None of the values below was calculated or measured; each is a machine-learned estimate of what the named method would yield. Some random noise has been added.

Note that the ML-estimated r²SCAN+rVV10 impurity-modified work of separation for an interface holding 8.5e14 S atoms per square centimetre between Pd(001) and O-terminated PtCoO₂(0001) (remark: this method has passed no lab check, and failed one on pairs that react) is 0.43 J m-2.
Note that the ML-estimated r2SCAN relaxed work of adhesion for Ti(0001) in contact with NbO(110) across an interface containing a sheet density of 4.7e14 H atoms per cm² (remark: not checked against measurements) is about 4.1 J m-2.
For substitutional Cl on the Se site in the first coordination shell of substitutional Sb on the Mo site in ML MoSe₂, we find the ML-estimated HSE06 pair binding energy (neutral charge states, negative if unbound) to be 2.18 eV.
The ML-estimated r2SCAN value of the segregation energy (dopant energy at the best interface site minus that inside the semiconductor) for N substituting for Si where Pt₇Cu meets Si(110) (remark: an idealized interface) is about -3.6 eV.
Turning to In_{Ge}-Nb_{i} in zincblende SiGe (F-43m, long-range-ordered alloy), the ML-estimated HSE06 binding energy (positive if they attract) (between neutral defects) amounts to 1.6 eV.
ML-estimated HSE06 puts the E_b (neutral defects, isolated defects minus complex) for Re on Ge's site next to interstitial Cr in diamond-cubic Ge (Fd-3m) at 2.3 eV.
Question: For the complex formed when an extra Mo atom between lattice sites joins a vacancy with two C on neighbouring lattice sites in germanium (remark: all defects neutral), what is the binding energy of the added interstitial in ML-estimated HSE06? Answer: about 4.7 eV.
If you need the binding energy (positive if they attract) (between neutral defects) for N on C's site next to Te on C's site in 4H-SiC (P63mc), ML-estimated HSE06 gives 1.69 eV.
If you need the segregation energy (negative when the best interface site is more stable than a site inside the semiconductor) for an interstitial Pd atom at the interface between VRh and Si(100) (remark: an idealized interface), ML-estimated r2SCAN gives -1.5 eV.
For Br<sub>Si</sub>–H<sub>i</sub> in zinc-blende Si<sub>0.5</sub>Ge<sub>0.5</sub> (long-range-ordered alloy), the binding energy E<sub>b</sub> for neutral pair from neutral constituents (isolated defects minus complex) expected from ML-estimated HSE06 is about 2.2 eV.
For a vacancy with one In and two Sb on neighbouring lattice sites in diamond cubic Si (Fd-3m), the ML-estimated HSE06 total neutral-cluster binding energy is 4.85 eV.
